Surrogate-model predictions

Crystal  Method  Work of separation [J/m²]
ZnSnP$_2$(101) [I$\bar{4}$2d] on top of WS$_2$(0001) [P6$_3$/mmc]  ML-r2SCAN+rVV10  0.2
SrNb$_4$O$_6$(001) [P4/mmm] on top of TmIn$_3$(100) [Pm$\bar{3}$m]  ML-r2SCAN+rVV10  1.3